Rough figures, taken from calculations and perturbed at random.

Note that the approximate DFT (r2SCAN) E_rel (lowest found at r = 4.33 Å, q = +2, zero at the nearest pair) for the F_O-Ti_Al complex in α-aluminum oxide (R3̄c) is -0.12 eV.
As for the V_Si-Oᵢ complex in zinc-blende SiGe (compositionally ordered alloy) (remark: v_Si–O_i(0) can rearrange into a lower defect), the E_bind for p-type limit, EF = Ev (> 0 is attractive) with approximate hybrid DFT (HSE06) comes out at about 1.06 eV.
Approximate DFT (r2SCAN) GB segregation energy E_seg per defect for a Σ17(530) grain boundary in Cu (structure 2) with substitutional S at the large-volume site: -1.12 eV.
Note that the approximate DFT (r2SCAN) substitutional impurity energy in the second atomic plane of germanium, referenced to the principal interface site for Pb replacing Ge or Si at the interface between Ge and the Si(111) substrate (1.95×10¹⁴ cm⁻²) is about 0.07 eV.
Density functional theory with approximate r2SCAN+rVV10 with HSE06 band edges puts the band offset CBM(top layer) − CBM(bottom layer) for 1L-In2Se3-oct/1L-GaSe at -1.97 eV.
